Estimated by a model fitted to DFT

Calculations on Ru on C's site next to interstitial Co in 3C-SiC (F-43m) with ML-predicted HSE06 (remark: shallow levels aren't counted) yield a +4/+3 level relative to the VBM of 0.31 eV.
With surrogate HSE06, we obtain for a vacancy of Y next to interstitial Cu in bixbyite Y2O3 (remark: shallow levels aren't counted) an energy of the 0/-1 transition above the valence band top of 1.65 eV.
Calculations on S on the O sublattice paired with interstitial N at nearest-neighbour distance in ferroelectric orthorhombic HfO2 with ML-estimated HSE06 (remark: shallow levels aren't counted) yield a thermodynamic +7/+5 level above the valence band of 0.68 eV.
With ML-HSE06, we obtain for beryllium in place of one gallium atom paired with interstitial manganese in zinc-blende GaAs (F-43m) (remark: shallow levels aren't counted) an energy of the +1/0 transition above the valence band top of 0.69 eV.
Calculations on Sc on Zr's site next to interstitial O in baddeleyite (ZrO2) with estimated HSE06 (remark: shallow levels aren't counted) yield a transition level above valence band (-1/-3) of 2.68 eV.
With ML-HSE06, we obtain for one Hf atom in place of a host Ga atom next to a single H interstitial in wurtzite GaN (remark: shallow levels aren't counted) a position of the +2/0 level above the VBM of 2.1 eV.
Calculations on a complex of arsenic on the oxygen site and a lanthanum atom occupying a magnesium site in MgO (Fm-3m) with ML-HSE06 (remark: shallow levels aren't counted) yield a (+3/+2) level measured from the valence band maximum of 0.85 eV.
With ML-HSE06, we obtain for a complex of a V_N vacancy and a Na_i interstitial in 2H-AlN (remark: shallow levels aren't counted) a transition level above valence band (+2/+1) of 3.21 eV.
Calculations on the As_In-Si_In complex in zinc-blende InP (F-43m) with estimated HSE06 (remark: shallow levels aren't counted) yield a thermodynamic charge transition level (+3/+2) from the valence band of 0.31 eV.
Calculations on a complex of titanium at an aluminum site and a fluorine interstitial in α-Al2O3 with ML-HSE06 (remark: shallow levels aren't counted) yield a transition level above valence band (+2/+1) of 0.21 eV.
With ML-estimated HSE06, we obtain for the Y_Si-Cu_i pair in α-quartz SiO2 (remark: shallow levels aren't counted) a (+2/+1) level measured from the valence band maximum of 0.36 eV.
Calculations on the first-neighbour pair formed by a single Si atom replacing B and Fe occupying one B site in bulk hexagonal BN with surrogate HSE06 (remark: shallow levels aren't counted) yield a -1/-2 charge-state transition energy above the VBM of 4.55 eV.
With ML-estimated HSE06, we obtain for Lu substituting for Ti in the first coordination shell of substitutional C on the O site in anatase (TiO2) (remark: shallow levels aren't counted) a location of ε(-2/-3) above the valence band edge of 3.53 eV.
With ML-HSE06, we obtain for the nearest-neighbour pair of an extra Na atom between lattice sites and the Be_Sn substitutional defect in tetragonal rutile SnO2 (remark: shallow levels aren't counted) a +1/0 level relative to the VBM of 0.65 eV.
Calculations on Be substituting for Si and substitutional In on the Si site on neighbouring sites in diamond cubic Si with surrogate HSE06 (remark: shallow levels aren't counted) yield a ε(-1/-2) above the valence band maximum of 0.58 eV.
With ML-predicted HSE06, we obtain for the C_La-Y_La complex in hexagonal La2O3 (remark: shallow levels aren't counted) a (+4/+3) level measured from the valence band maximum of 0.27 eV.